Within ML-r2SCAN, Sr6Al21NiGe9 (P4mm) is found to have an E_coh per atom of 3.72 eV/atom.
Within ML-r2SCAN+rVV10 shifted to the HSE06 gap, C₂H₆O₆S₂Zn (Cc) is found to have a predicted onset energy in excess of the band gap Eg of 0.107 eV.
Within ML-r2SCAN+rVV10, F (fluorine) (Cmce) is found to have a transverse wave speed cT of 1.83 km s⁻¹.
Within ML-HSE06, CaNa₂Cl₄ (Pbam) is found to have an electronic polarisability of 13.6 Å³ per formula unit.
VScSb₄ (Pbam) was studied in ML-r2SCAN, where its C13 equals 43 GPa.
Within ML-r2SCAN+U, Mn-cordierite (Al₄Mn₂Si₅O₁₈) (T/K = 300) is found to have an anharmonic phonon linewidth as a percentage of phonon frequency (weighted by heat capacity) of 1.69.
Zr5Pb3Se (P63/mcm) was studied in ML-r2SCAN, where its VLT (10 nm film) equals 26.3 %.
LiErS4O10 (Pnc2) was studied in ML-r2SCAN+U and HSE06, where its max. polar LO freq. equals 1202 cm-1.
A gallium vacancy in GaNi₂Ti₂Sb (I-42d) (at the defect's most favorable μ limit) was studied in ML-r2SCAN with HSE06 band edges (remark: further charges may be stable), where its defect formation energy at the valence band maximum (q = +2) equals 2.86 eV.
ScCo₄Ca₃ (P4/mmm) was studied in ML-r2SCAN, where its VLT (10 nm film) equals 29.2 %.
K3InO3 (C2/m) was studied in ML-r2SCAN with spin–orbit coupling, where its SOC-corrected r2SCAN band gap equals 2.53 eV.
NdAsSe (Pnma) was studied in ML-r2SCAN, where its widest phononic band gap equals 0 cm-1.
Within ML-r2SCAN with HSE06's shift, a-Al₃₂Si₄Ca₄O₆₀ (remark: a learned potential made the glass; this method failed a lab check) is found to have a refractive index at 633 nm of 1.655.
Zr3IrAu2 (Cmmm) was studied in ML-r2SCAN, where its L* (CIELAB colour) equals 78.2.
Within ML-r2SCAN+rVV10, GaCdSbS (Pmn2₁) is found to have a density of 5.23 g/cm^3.
MoRu₄Y₅ (Pcc2) was studied in ML-r2SCAN, where its imaginary part of the dielectric constant due to interband transitions at 0.5 eV equals 67.